Q: What does ML-DFT-HSE06 give for ZnPu(BO3)2 [No. 12]?
A: The predicted band-gap energy is 3.08 eV.

Q: What does ML-GW (G0W0@r2SCAN) give for Al2SbP [No. 122]?
A: The predicted band-gap energy is 2.14 eV.

Task: estimate the ML-DFT-HSE06 result for Pd2Se3S [No. 166].
Answer: predicted band-gap energy 0.00 eV

Q: What does ML-HSE06+D3 give for ThMo6Se8 [No. 140]?
A: The predicted band-gap energy is 0.60 eV.

Q: What does ML-DFT-HSE06 give for CuYS2 [No. 62]?
A: The predicted band-gap energy is 2.61 eV.

Task: estimate the ML-DFT-HSE06 result for Ni4Hf3TiO12 [No. 229].
Answer: predicted band-gap energy 3.72 eV

Task: estimate the ML-DFT-HSE06 result for Te2Np2O7 [No. 11].
Answer: predicted band-gap energy 2.54 eV

Task: estimate the ML-DFT-HSE06 result for CsNaB2Cl8 [P-3].
Answer: predicted band-gap energy 7.43 eV

Q: What does ML-DFT-HSE06 give for PrNiSb [F-43m] (remark: 4f levels left out)?
A: The predicted band-gap energy is 0.60 eV.

Q: What does ML-DFT-HSE06 give for Cs3Li4Mn2Si3Te11 [No. 156]?
A: The predicted band-gap energy is 1.69 eV.

Task: estimate the ML-DFT-HSE06 result for LaRhNb2 [R-3m].
Answer: predicted band-gap energy 0.00 eV

Task: estimate the ML-DFT-HSE06 result for CoHf6N4 [No. 63].
Answer: predicted band-gap energy 0.00 eV

Task: estimate the ML-DFT-HSE06 result for Mn3Cu6Te2PtO12 [No. 74].
Answer: predicted band-gap energy 1.27 eV

Q: What does ML-G0W0 with spin-orbit coupling give for HfTaN3 [No. 73]?
A: The predicted band-gap energy is 1.82 eV.

Q: What does ML-DFT-HSE06 give for Ca4AuYb [No. 123]?
A: The predicted band-gap energy is 0.00 eV.

Task: estimate the ML-DFT-HSE06 result for Ba2Ag2NiO2S2 [No. 139].
Answer: predicted band-gap energy 1.78 eV